compound & symmetry & case & theory & ionization energy [eV] \\
\hline
Cs3Mg2F7 & I4/mmm & (101) surface, from the bulk band edges & ML-hybrid DFT (HSE06) & 7.75 \\
La$_{2}$Y$_{2}$O$_{5}$(O$_{2}$) & P-3m1 & (10-10) slab, from the bulk band edges & ML-DFT (r2SCAN) & 4.65 \\
Al$_{4}$TiO$_{8}$ & C2/m & (001) slab, from the bulk band edges & ML-hybrid DFT (HSE06) & 9.52 \\
Cd$_{5}$Te$_{4}$S & R3m & (11-20) slab, from the bulk band edges & ML-DFT (r2SCAN) & 5.45 \\
Sr4Mg6Cu5P10O40 & P-1 & (010) surface, from the bulk band edges & ML-hybrid DFT (HSE06) & 7.57 \\
MnSnAlF6 & P312 & (0001) surface, from the bulk band edges & ML-r2SCAN+U & 5.86 \\
K$_{2}$HgSe$_{2}$ & I4/mmm & (001) slab, from the bulk band edges & ML-hybrid DFT (HSE06) & 4.20 \\
PdSnF$_{6}$ & R-3 & (0001) slab, from the bulk band edges & ML-hybrid DFT (HSE06) & 10.12 \\